Machine-learning estimates, not calculations

ML-r2SCAN+rVV10 predicts that orthorhombic BaAg2 (011) deposited on tetragonal TaAs (001) has an interfacial work of separation of 1.8 J m-2.
ML-r2SCAN+rVV10 predicts that trigonal Sc2C (01-11) deposited on rhombohedral YOF (0001) (remark: this method failed a lab check: work of separation) has an interfacial work of separation of 1 J m-2.
ML-r2SCAN+rVV10 predicts that trigonal NiTe2 (0001) deposited on tetragonal PbTiO3 (100) (remark: this method failed a lab check: work of separation) has an interfacial work of separation of 0.4 J m-2.
ML-r2SCAN+rVV10 predicts that cubic TmMg (100) deposited on tetragonal Sr4As2O (001) (remark: this method failed a lab check: work of separation) has an interfacial work of separation of 1.1 J m-2.